Approximate values from a learned model for possibly hypothetical materials (not simulated directly)

Within ML-r²SCAN+rVV10, glassy Se-As-S (23 at.% As and 5 at.% S, balance Se) (remark: a learned potential made the glass) is found to have a Young's modulus of elasticity of 13 GPa.

melt-quenched amorphous Fe-P (38 at.% P, balance Fe) was studied in ML-DFT (r2SCAN) (remark: a learned potential made the glass; the modulus is about 15% above a fully relaxed glass's), where its Young's modulus of elasticity equals 156 GPa.

Within ML-r²SCAN+rVV10, glassy potassium hafnium lead tellurium oxide (K0.56Hf0.3Pb0.1Te0.04O1.06) (remark: a learned potential made the glass) is found to have a Young's modulus of elasticity of 42 GPa.

Within ML-DFT (r2SCAN), melt-quenched amorphous W-Co (47 at.% Co, balance W) (remark: a learned potential made the glass; the modulus is about 15% above a fully relaxed glass's) is found to have a Young's modulus of elasticity of 204 GPa.

amorphous In40Sn36W24 oxide was studied in ML-r²SCAN+rVV10 (remark: a learned potential made the glass), where its Young's modulus of elasticity equals 95 GPa.

melt-quenched amorphous Fe-Ta-B-Cu (16 at.% Ta, 14 at.% B and 13 at.% Cu, balance Fe) was studied in ML-DFT (r2SCAN) (remark: a learned potential made the glass; the modulus is about 15% above a fully relaxed glass's), where its Young's modulus of elasticity equals 153 GPa.

Within ML-r²SCAN+rVV10, glassy titanium zirconium niobium oxide (Ti0.64Zr0.25Nb0.11O2.055) (remark: a learned potential made the glass) is found to have a Young's modulus of elasticity of 123 GPa.

amorphous In58V42 oxide was studied in ML-r²SCAN+rVV10 (remark: a learned potential made the glass), where its Young's modulus of elasticity equals 92 GPa.

Within ML-r²SCAN+rVV10, amorphous Si46Al40P14 oxide (remark: a learned potential made the glass) is found to have a Young's modulus of elasticity of 76 GPa.

glassy Te-Si-Se-Ge (31 at.% Si, 21 at.% Se and 10 at.% Ge, balance Te) was studied in ML-r²SCAN+rVV10 (remark: a learned potential made the glass), where its Young's modulus of elasticity equals 19 GPa.

glassy Te-Se-Sb-Si (36 at.% Se, 12 at.% Sb and 9 at.% Si, balance Te) was studied in ML-r²SCAN+rVV10 (remark: a learned potential made the glass), where its Young's modulus of elasticity equals 17 GPa.

amorphous Si26Ge17As57 was studied in ML-r²SCAN+rVV10 (remark: a learned potential made the glass), where its Young's modulus of elasticity equals 52 GPa.